Ir2PtSr2 (Immm, no. 71) / ML-r²SCAN / ħω_p: 4.72 eV
Zr6Ga3Si (Amm2) / ML-r²SCAN / ħω_p: 2.73 eV
AuRh3 (P63cm, no. 185) / ML-r²SCAN / ħω_p: 5.91 eV
In8HoY8Sr3 (P212121, no. 19) / ML-r²SCAN / ħω_p: 1.40 eV
In4CuLa5 (P4/mmm, no. 123) / ML-r²SCAN / ħω_p: 3.03 eV
Nb3Ce8As2S10 (P-3m1, no. 164) / ML-r2SCAN+rVV10 / ħω_p: 1.51 eV
Zn3Rh4Cr (Pmmm, no. 47) / ML-r²SCAN / ħω_p: 3.50 eV
Sc2Ta4In3C3 (C2/c) / ML-r²SCAN / ħω_p: 2.84 eV
Y2Ga9Pt3Rh12 (Amm2) / ML-r²SCAN / ħω_p: 3.09 eV
Ce2P7Pt9O (P42/mnm, no. 136) / ML-r²SCAN / ħω_p: 2.47 eV
Ba2CaZn2 (P4/mbm) / ML-r²SCAN / ħω_p: 2.48 eV
Ga2InGe2 (I4/mmm, no. 139) / ML-r²SCAN / ħω_p: 6.58 eV
NiZr4P (I422, no. 97) / ML-r²SCAN / intraband plasma energy at the r2SCAN level: 2.78 eV
Al2Rh2GeSi (Pnma, no. 62) / ML-r²SCAN / ħω_p: 4.88 eV
Tc2Ag3Mg4 (C2/m, no. 12) / ML-r²SCAN / ħω_p: 3.84 eV
Ga3Cu2Pd (Cmcm, no. 63) / ML-r²SCAN / ħω_p: 5.56 eV
BiCa2O3 (Cmm2, no. 35) / ML-r²SCAN / ħω_p: 3.80 eV
La3Pd2Al7 (R-3m) / ML-r²SCAN / intraband plasma energy at the r2SCAN level: 3.70 eV
Ga2Ag10La (Fmmm, no. 69) / ML-r²SCAN / ħω_p: 4.57 eV
In3Ti9O2 (Pmma, no. 51) / ML-r²SCAN / ħω_p: 1.62 eV
Ag4Pt2Pd (R-3m, no. 166) / ML-r²SCAN / ħω_p: 6.30 eV
RuPd4Mn3 (I4/mmm, no. 139) / ML-r²SCAN / ħω_p: 3.35 eV
TaMnMgO6 (P42nm, no. 102) / ML-r2SCAN+U+rVV10 / ħω_p: 0.97 eV
Ti4LaSr3N8 (Pmm2, no. 25) / ML-r2SCAN, from the Fermi surface / average plasma frequency: 1.97 eV
Sn3AlBa3 (C2/m, no. 12) / ML-r²SCAN / ħω_p: 1.17 eV
IrCu6TlTi4Zr3 (C2, no. 5) / ML-r²SCAN / ħω_p: 1.96 eV
Cd2LuCs3F9 (P-3m1, no. 164) / ML-r²SCAN / ħω_p: 1.68 eV
Sn3AgZr4 (Pmm2, no. 25) / ML-r²SCAN / ħω_p: 2.90 eV
Ti8H2O (C2/m, no. 12) / ML-r²SCAN / ħω_p: 2.06 eV
Ir4Rh2RuCo (P2/m, no. 10) / ML-r²SCAN / ħω_p: 5.59 eV
PdPAs4 (P21/c, no. 14) / ML-r²SCAN / ħω_p: 3.33 eV
Ga6ZrMg7Y (R3m, no. 160) / ML-r²SCAN / ħω_p: 3.74 eV